Predictions of a model fitted to DFT for real and hypothetical materials (not first-principles results).

When Sn7TiO16 (Immm) is calculated with ML-r²SCAN, the static dielectric constant is 15.1.

We ran ML-r²SCAN on the Mn3Rh5Sn2 (0001) surface (R-3m, rhombohedral) and found that its E_ads(O) from r2SCAN is 0.14 eV.

We ran ML-DD-RSH-CAM on interstitial Cu in CuAlS2 (Pmc21) (remark: further charges may be stable) and found that its (+/0) CTL above the VBM is 3.08 eV.

When dilute-limit Sn incorporation in Nb is calculated with ML-r²SCAN, the enthalpy of dissolution of the solute from its elemental form is -0.80 eV.

We ran ML-r2SCAN+rVV10 on the CsTlSnS3 (1-10) surface (P-1, triclinic) and found that its surface energy σ is 0.23 J/m².

When Ag2Au2Sn (P4/mmm) is calculated with ML-r²SCAN, the predicted band-gap energy is 0.00 eV.

We ran ML-r2SCAN+rVV10 with HSE06 band edges on ML GaS in contact with Ca2N (remark: this method failed a lab check) and found that its n-SBH is 0.34 eV.

When Mg3In (P2_1, monoclinic) is calculated with ML-r²SCAN, the bulk modulus K is 42.5 GPa.

When V_S× in Y2O2S (C2/m, monoclinic) (S-rich conditions) is calculated with ML-r²SCAN, the ΔE_f is 5.42 eV.

When the (21-30) surface of NpB2 (P6/mmm) is calculated with ML-r²SCAN, the work function is 2.78 eV.

When Sc3Fe4Co3SbO15 (P4122) is calculated with ML-r2SCAN+U (remark: without LO-TO splitting), the highest optical phonon frequency at Γ is 688 cm-1.

We ran ML-DD-r2SCANH with spin-orbit coupling on Rb8SrCdBr12 (R-3c, rhombohedral) and found that its predicted band-gap energy is 6.53 eV.

We ran ML-r2SCAN+rVV10 on orthorhombic SiSe2(010) with a cubic Ca3BiN(100) overlayer (remark: this method failed a lab check) and found that its work per unit area to separate the interface into two free surfaces is 0.60 J/m².

We ran ML-r2SCAN+rVV10 on dilute-limit Si incorporation in P (Cmce, orthorhombic) and found that its enthalpy of dissolution of the solute from its elemental form is 0.72 eV.

When orthorhombic NiGe(001) deposited on trigonal ZrS2(0001) is calculated with ML-r2SCAN+rVV10 with HSE06 band edges (remark: this method failed a lab check), the n-SBH is 0.25 eV.

When In(101) on LiCl(110) (rock salt structure) is calculated with ML-r2SCAN+rVV10 (remark: this method failed a lab check), the reversible work per unit area to separate the interface into two free surfaces is 0.30 J/m².